ML estimates for known or invented materials (not calculations).

Fd-3m LuIr2(110) on Cmcm SnSe(010) was studied in ML-r2SCAN+rVV10, where its minimum distance across the interface d_min equals 2.48 Å.
Within ML-r²SCAN, Ra2Bi2O5 [P21/c] is found to have a valence-band density-of-states effective mass of 2.54 m₀.
Within ML-r²SCAN, YPd6Rh5 [Cmmm] is found to have a reflectivity at 550 nm of 66.2 %.
SnGe7S8 [R3m] was studied in ML-r2SCAN+rVV10, where its vibrational Helmholtz free energy at 200 K equals 7.3 meV atom⁻¹.
Within ML-r²SCAN, HfAl2Cd3As6P12Pt4 [Amm2] is found to have a ratio of bulk modulus to shear modulus of 2.09.
Within ML-r²SCAN, ThMg2Ta3Pd9Pt12 [I4/mmm] is found to have an electronic density of states N(E_F) with SO coupling of 0.356 per eV per atom.
Within ML-r²SCAN, Rh6InZn [C2/m] is found to have a minimum unscreened plasma energy over polarizations of 2.91 eV.
Within ML-r²SCAN, Ta18TiCr21Ru3Rh4 [R-3m] is found to have a C44 of 91.8 GPa.
Within ML-r²SCAN, Mg4ScLa [I422] is found to have a ratio of absorption cross-section to particle volume for a small sphere suspended in water at wavelengths of 400 to 700 nm of 20.1 μm²/μm³.
Within ML-r²SCAN, Ca2Pd6Be [P1] is found to have a first-moment Debye temperature of 310 K.
Sr2Ag7Au7 [P-1] was studied in ML-r²SCAN, where its reflectivity at 550 nm equals 70.0 %.
Within ML-r2SCAN+rVV10, Tl2CeBiS4 [P2_1] is found to have an electron effective mass for density of states calculations of 0.69 m₀.